Machine-learning estimates, not calculations

When N at an interstitial site immediately neighbouring the Al monovacancy in wurtzite AlN (P63mc) is calculated with ML-predicted HSE06, the binding energy (positive if they attract) (v_Al(+1) + N_i(+1) → v_Al–N_i(+2)) is 3.84 eV.
When substitutional Zr on the Zn sublattice beside Nb replacing a Zn atom in wurtzite ZnO is calculated with estimated HSE06 (remark: shallow levels aren't counted), the ε(+4/+3) above the valence band maximum is 1.14 eV.
We ran ML-estimated r2SCAN on Ge_B–V_B pair [+2] in zinc-blende BAs and found that its rate-limiting migration barrier is 4.15 eV.
When a complex of Re on the La site and a vacancy on the La site in rhombohedral perovskite LaAlO3 is calculated with ML-HSE06, the binding energy of the pair in charge state +1 is 2.09 eV.
When the Be_Zn-F_i pair in zinc-blende ZnTe is calculated with surrogate HSE06, the binding energy with the Fermi level at the conduction band's bottom is 0.11 eV.
We ran ML-estimated HSE06 on a nearest-neighbor pair of a Mn_i interstitial and a H interstitial in HfSiO4 (I41/amd) and found that its pair binding energy (H_i(-1) + Mn_i(0) → H_i–Mn_i(-1)) is 0.6 eV.
When a complex of zinc on the gallium site and a sodium atom at an interstitial site in wurtzite GaN is calculated with estimated HSE06, the binding energy of the pair in charge state 0 is 0.71 eV.
We ran ML-predicted HSE06 on a complex of one W atom in place of a host Zr atom and Sr substituting for Zr at nearest-neighbour separation in m-ZrO2 and found that its binding energy (Fermi level at the host's own trapped hole's level) is 0.07 eV.
When Mn migration by the vacancy mechanism in CdTe (F-43m) (zinc-blende, on Cd's site, paired with a vacancy of Cd, charge -1) is calculated with ML-r2SCAN, the migration energy is 1.26 eV.
When Ga(i) in charge state -1 in ZnSe (F-43m) (zinc-blende) is calculated with ML-r2SCAN, the migration barrier is 0.97 eV.
When interstitially diffusing Ga, q = +3 in zircon, ZrSiO4 is calculated with estimated r2SCAN, the kinetic barrier to long-range diffusion is 0.3 eV.
We ran ML-predicted HSE06 on Hf on the Al sublattice as a nearest neighbour of Li substituting for Al in alpha-Al2O3 (R-3c) (remark: shallow levels aren't counted) and found that its +1/0 charge-state transition energy above the VBM is 0.86 eV.
When the Sn_Ge-K_i complex in germanium is calculated with ML-predicted HSE06, the charge-conserving binding energy for Sn_Ge(0) + K_i(+1) → Sn_Ge–K_i(+1) is 0.06 eV.
When a complex of Cl at an O site and W on the Cu site in Cu2O (Pn-3m) is calculated with surrogate HSE06, the energy lowering upon pairing, Cl_O(+1) + W_Cu(+1) → Cl_O–W_Cu(+2) is -0.64 eV.
When Hf on O's site next to interstitial Na in HfO2 (Pca21) is calculated with ML-HSE06, the binding energy for E_F pinned at mid-gap is -0.39 eV.
When a single Fe atom replacing Ga with a single Ni interstitial as its nearest neighbour in zinc-blende GaP (F-43m) is calculated with ML-HSE06, the energy lowering upon pairing, Fe_Ga(-1) + Ni_i(0) → Fe_Ga–Ni_i(-1) is 0.35 eV.
We ran ML-estimated HSE06 on a Fe_Be substitution next to a V_Be vacancy in wurtzite BeO and found that its binding energy (positive if they attract) (Fe_Be(+1) + v_Be(-2) → Fe_Be–v_Be(-1)) is 1.78 eV.
When a Bi_Si substitution next to interstitial potassium in 4H-SiC is calculated with ML-HSE06, the charge-conserving binding energy for Bi_Si(-1) + K_i(+1) → Bi_Si–K_i(0) is 0.73 eV.
When the Cr interstitial carrying total charge +6 in HfZrO4 (ordered ferroelectric) is calculated with ML-estimated HSE06, the rate-limiting migration barrier is 2.32 eV.
When a Ta_Si substitution beside O on the N site in β-Si3N4 is calculated with surrogate HSE06, the E_B (neutral) is 2.18 eV.
We ran ML-predicted HSE06 on a complex of one Sn atom in place of a host Si atom and Sr on the Si sublattice at nearest-neighbour separation in quartz (SiO2) (P3221) and found that its binding energy in the neutral charge state is 0.81 eV.
When the 1NN complex of Fe occupying one Sn site with Ge occupying one Sn site in litharge-type SnO is calculated with surrogate HSE06 (remark: shallow levels aren't counted), the ε(+1/0) − E_V is 0.38 eV.
We ran ML-predicted HSE06 on Nb occupying one Mo site as a nearest neighbour of an extra Be atom between lattice sites in bulk 2H-MoS2 and found that its binding energy evaluated at the valence band's top is 0.97 eV.
We ran ML-predicted HSE06 on Br occupying one O site as a nearest neighbour of C on the O sublattice in hexagonal La2O3 and found that its stabilization energy of the pair in Br_O(+1) + C_O(+2) → Br_O–C_O(+3) is 0.36 eV.